AuC₄V₆ [#63] was studied in ML-DFT (r2SCAN), where its E_f equals -0.51 eV atom⁻¹.
Within ML-DFT (r2SCAN), Y₃Pt on top of amorphous Al₂O₃, with 4.5 O/nm² at the interface (remark: a learned potential made the glass) is found to have an ideal work of separation with unrelaxed surfaces of 3.37 J/m^2.
the In₀.₂₅Ga₀.₇₅As₀.₆₈₇₅Sb₀.₃₁₂₅–In₀.₆₂₅Al₀.₃₁₂₅Ga₀.₀₆₂₅As heterointerface, strained to GaAs (001) was studied in ML-HSE06+SOC (remark: this method failed a lab check), where its valence band offset E_v(first layer) − E_v(second layer) equals 0.52 eV.
Pt and Ge on each other's sites in Mo12PtGe3 [Pmmm] (charge: 0) was studied in ML-DFT (r2SCAN), where its energy cost of swapping two nearby atoms equals 0.68 eV.
Within ML-r²SCAN with HSE06's shift, a-Sb–Te–S (15 at.% Sb, 17 at.% Te and 68 at.% S) (remark: a learned potential made the glass; this method failed a lab check) is found to have a predicted Tauc gap energy E_T of 1.22 eV.
Within ML-r²SCAN with HSE06 band edges, a Ta-on-O antisite defect in AlTaO₄ (aluminum orthotantalate) [#30] (remark: further charges may be stable) is found to have an ε(+/0) − E_v of 4.09 eV.
the Pb(100)/Ba₂BiSbO₆(011̄2) interface was studied in ML-r²SCAN+rVV10 (remark: this method failed a lab check), where its work of separation equals 0.53 J/m^2.
The (001) surface of MgCoCr4O8 [I-4m2] (from the bulk band edges) was studied in ML-hybrid DFT (HSE06), where its IP equals 6.15 eV.
amorphous YTaO4 on GaN was studied in ML-r²SCAN with hybrid band edges (remark: a learned potential made the glass; this method failed a lab check), where its conduction band offset E_c(insulator) − E_c(semiconductor) equals 1.56 eV.
a Ti₅Ge₃/AlGaSb₂(110) Schottky contact was studied in ML-DFT (r2SCAN), where its γ_int equals 0.94 J/m^2.
The (010) facet of AsIn₃Nb₂O₁₂ [#50] was studied in ML-DFT (r2SCAN), where its IP equals 7.45 eV.
Within ML-DFT (r2SCAN), the (013) facet of Co₂Pt [#71] is found to have an electron work function of 4.91 eV.